Properties predicted by machine learning for possibly hypothetical materials

ML-r2SCAN shifted to the HSE06 gap + SOC run on Sr3SnGe4Au8Se16 in No. 12 finished: direct absorption edge (α = 10 μm⁻¹) = 2.38 eV